Crystal	Symmetry	Case	Functional	Remark	Result
SnMn2Sr	No. 166	-	ML-r²SCAN	-	ω_p,min 0.8 eV
Zn3Mn10Sc9As6P3	No. 82	-	ML-r²SCAN	-	reflectance at the dip 40 %
PdCuS4	No. 38	-	ML-r2SCAN+rVV10	-	lowest principal unscreened plasma frequency 1.8 eV
InCl2F	Immm	-	ML-r2SCAN with spin–orbit coupling	-	valence-band spin-splitting coefficient α 0.000 eV Å
AlIn5Se4S4	P-42m	-	ML-r2SCAN+rVV10	-	estimated band gap volume deformation potential 0.0 eV
ZnCu2GeTe3S	No. 8	-	ML-r2SCAN+rVV10	-	F_vib including zero-point energy at 298 K -36 meV/atom
Ba2SiTe2S2	No. 4	-	ML-r2SCAN with spin–orbit coupling	-	valence-band spin-splitting coefficient α 0.141 eV Å
WVSrO6	No. 163	for T = 300 K	ML-r²SCAN	-	phonon frequency below which 90% of the heat is carried 175 1/cm
Ta7YO19	No. 188	-	ML-r²SCAN	-	F_vib including zero-point energy at 50 K 70 meV/atom
Fe3CaCsO6	No. 162	-	ML-r2SCAN+U	-	maximum local moment m_max 3.7 Bohr magnetons
TaIr5	Cmmm	-	ML-r²SCAN	-	second-order elastic constant C11 556 GPa
Ru2Ta2La	No. 139	-	ML-r²SCAN	-	ε″ (interband, 2 eV) 21
Pt7Sr8GeTe8O48	No. 149	-	ML-r2SCAN shifted to the HSE06 gap	-	zero-frequency electronic birefringence Δn(0) 0.13
Sn2ZnBa2GeO9	No. 2	-	ML-r2SCAN with spin–orbit coupling	-	SOC-induced valence-band spin splitting 0.0 meV
LaYNi4BAsPt2	No. 74	-	ML-r²SCAN	-	largest sphere-integrated spin magnetic moment 0.3 Bohr magnetons
Zn2Cu3	No. 43	-	ML-r²SCAN	-	ε″ (interband, 2 eV) 16
LaFeGe9Mo10	Pm	-	ML-r²SCAN	-	absorption cross section per unit volume of a small sphere in water from 700 to 1350 nm 4.1 μm²/μm³
C5F16ClPb2O4PPd	No. 2	-	ML-r2SCAN with spin–orbit coupling	-	SOC-induced valence-band spin splitting 0.0 meV
ZnAg2Ba3	No. 123	-	ML-r²SCAN	-	product of resistivity and electron mean free path along the most favourable axis 14 ×10⁻¹⁶ Ω m²
In3Au2Ba3	No. 189	-	ML-r²SCAN	-	transverse sound velocity 1.3 km s⁻¹
Mo5Ge3 (101)/dicalcium silicate (110)	-	-	ML-r2SCAN+rVV10	-	shortest interfacial contact distance 2.0 angstrom
PtLaSi3	No. 107	-	ML-r²SCAN	-	Debye temperature Θ_D based on the mean phonon frequency ⟨ω⟩ 390 K
Fe2CoZr	F-43m	-	ML-r²SCAN	-	E(lowest non-FM order) − E(FM) 114 meV per magnetic atom
Cu2NbTa3O12	No. 81	-	ML-GGA-PBEsol	-	μ_0M 0.02 T
Co3Rh2Ti2	No. 12	-	ML-r²SCAN	-	absorption cross section per unit volume of a small sphere in water from 700 to 1350 nm 3.5 μm²/μm³
Al4CoNi3	No. 139	-	ML-r²SCAN	-	lowest principal unscreened plasma frequency 5.2 eV
MoCuLiO5	No. 15	-	ML-r²SCAN	-	largest sphere-integrated spin magnetic moment 0.7 Bohr magnetons
TaNbCu2O6	No. 225	-	ML-r2SCANh	-	magnetic moment per atom 0.00 Bohr magnetons per atom
Dy2Ba3O6	No. 136	-	ML-HSE	4f levels left out	estimated minimum direct band gap 4.1 eV
ZnCuNiNb	No. 216	-	ML-r²SCAN	-	bulk modulus divided by modulus of rigidity 3.3
Ba2Ni2Cu	Cm	-	ML-r²SCAN	-	μ_0M 0.02 T
GaCo2SiRu2	No. 62	-	ML-r²SCAN	-	bulk modulus B 226 GPa